However they are worded, all statements below give machine-learned estimates of the named method's results, not calculations or measurements. Some random noise has been added.

Question: For a single Bi atom replacing Ge at the Ti3Au (relaxed from COD 1510314)/Ge(110) interface (remark: an idealized interface), what is the interfacial segregation energy in ML-estimated r2SCAN? Answer: -0.9 eV.
Density functional theory with ML-estimated r2SCAN puts the segregation energy for Ti at an interstitial site in the interfacial region of HfGe2/Si(001) (remark: an idealized interface) at about -1.42 eV.
For a single As atom replacing Ge at the interface that Ge(111) forms with C49-TiSi2 (remark: an idealized interface), the ML-estimated r2SCAN interfacial segregation energy is -1.93 eV.
For the W_i defect at the interface that Si(111) forms with La (remark: an idealized interface), the ML-estimated r2SCAN dopant segregation energy is -2.0 eV.
If ML-estimated r2SCAN is used for Hf(0001) bonded to HfO2(111) (baddeleyite structure) with B at 2/3 monolayer coverage in between (remark: not checked against measurements), the resulting interfacial work of separation is 1.31 J/m2.
For reference, the ML-estimated HSE06 interstitial trapping energy (energy before capture minus energy after, neutral charge states throughout) for the complex formed when the Ni interstitial joins a vacancy decorated with three Sn on adjacent substitutional sites in Ge (Fd-3m) is 2.3 eV.
Applied to the Al interstitial placed at the NbGe2-on-Si(001) interface (remark: an idealized interface), ML-estimated r2SCAN gives the dopant segregation energy (positive if the dopant prefers the semiconductor interior to every interface site) as -2.0 eV.
We consider a pair of adjacent defects in BAs comprising an extra Cu atom between lattice sites and substitutional Ru on the B site, for which the ML-estimated HSE06 neutral-pair binding energy is 1.55 eV.
Using ML-estimated HSE06, we find that the neutral complex binding energy for the nearest-neighbour configuration of Sn occupying one B site and the Ti_i defect in zinc-blende BAs is -0.3 eV.
Based on ML-estimated HSE06, the pair dissociation energy (energy needed to split the neutral pair into isolated neutral defects) for Si (Fd-3m) containing substitutional Re and La at a site normally held by Si as nearest neighbours is estimated at 2.5 eV.
The table lists the ML-estimated r2SCAN segregation energy per atom (most stable interface position minus a position inside the semiconductor) for Be occupying one Si site at the interface of SiGe(110) with an overlayer of TaB2 (remark: an idealized interface) as -1.3 eV.
Next is interstitial O added to a vacancy decorated with three In on adjacent substitutional sites in germanium, where ML-estimated HSE06 puts the sequential binding energy (energy with which the preformed neutral cluster holds one further neutral interstitial) at 2.3 eV.
If you need the segregation energy (negative when the best interface site is more stable than a site inside the semiconductor) for substitutional Te at the plane of contact between Ca and Si(001) (remark: an idealized interface), ML-estimated r2SCAN gives about -4.67 eV.
Going by ML-estimated HSE06, the complex binding energy (sum of the two neutral formation energies minus that of the neutral pair) for the V_O defect as a nearest neighbour of one Be atom in place of a host Hf atom in monoclinic HfO2 should be about 6.2 eV.
